These calculated values have been blurred a little, so none is exact

cubic Y2O3, V_Y–N_O center; approximate HSE06; pairing energy (> 0 is attractive) for N_O[0] + V_Y[3−] -> (N_O–V_Y)[3−]: 0.28 eV